Calculated results with some random noise added

According to approximate hybrid DFT (HSE06), a calcium dopant on a gallium site paired with an indium dopant on a gallium site in wurtzite gallium nitride (P63mc, #186) has a binding energy of the complex (Ca_Ga^-1 + In_Ga^0 -> (Ca_Ga–In_Ga)^-1, > 0 is attractive) of 0.13 eV.
At the approximate hybrid DFT (HSE06) level, an interstitial hydrogen atom paired with an interstitial hydrogen atom in monoclinic hafnium oxide shows a binding energy of the complex (neutral pair from neutral constituents, > 0 is attractive) of 3.87 eV.